Neural-network predictions for real and hypothetical materials (not first-principles results).

When Na6S5Se(0001) surface (space group P-62m, no. 189) is calculated with ML-r²SCAN+rVV10, the surface energy is 0.48 J/m2.
We ran ML-r²SCAN+rVV10 on Si0.82B0.12Ge0.06O1.94 glass (remark: a learned potential made the glass) and found that its formation energy is -2.85 eV/atom.